Please note that all values here are machine-learned estimates of the indicated method's results, not actual calculations or measurements. Some random noise has been added.

The entry for a single F interstitial held at a complex of one vacancy and four S on adjoining lattice sites in diamond-cubic Ge (Fd-3m) records the ML-HSE06 neutral-interstitial binding energy as 1.4 eV.
With exchange and correlation described by ML-HSE06, the binding energy (positive if they attract) (between neutral defects) for a defect pair of substitutional scandium and substitutional scandium (Sc_Si–Sc_Si) in Si is 2.5 eV.
What does ML-HSE06 give for the pair binding energy (isolated defects minus complex) for neutral defects of Ge-site F complexed with Si-site P in zinc-blende SiGe (atomically ordered alloy)? 1.2 eV.
The value we adopt for the ML-HSE06 binding energy (positive if they attract) (between neutral defects) of Sc in an interstitial position paired with Ni in an interstitial position (Scᵢ–Niᵢ) in zinc-blende SiGe (ordered alloy structure) is about 1.46 eV.
Turning to a defect pair of P at a substitutional site and Sn at a substitutional site in Ge, the ML-HSE06 E<sub>bind</sub> (neutral defects, positive means attraction) amounts to about 0.7 eV.
Next is a vacancy whose nearest neighbours include two Zn in diamond-cubic Ge (Fd-3m) after capturing an interstitial Mo atom, where ML-HSE06 puts the incremental binding energy (separate cluster and interstitial minus the combined complex, all neutral) at about 2.1 eV.
ML-HSE06 puts the neutral-interstitial binding energy for a vacancy whose nearest neighbours include two S in diamond cubic Si (Fd-3m, no. 227) with Li at an interstitial site attached at 1.9 eV.
The pair binding energy for neutral pair from neutral constituents (energy released on pairing) for the $\mathrm{C_{i}}$-$\mathrm{Ca_{Ge}}$ complex in Ge, according to ML-HSE06, is 1.81 eV.
The predicted interstitial trapping energy (energy before capture minus energy after, neutral charge states throughout) for Si (elemental silicon) containing a single Ru interstitial attached to the Mg3V complex, using ML-HSE06, is 2.2 eV.
For reference, the ML-HSE06 binding energy Eb for neutral defects (positive = bound) for interstitial Al next to interstitial Pd in zinc-blende SiGe (F-43m, an ordered alloy) is about 1.14 eV.
For Br on Si's site next to Zn on Si's site in diamond cubic Si (Fd-3m), we find the ML-HSE06 complex binding energy (neutral defects, > 0 is attractive) to be 2.8 eV.
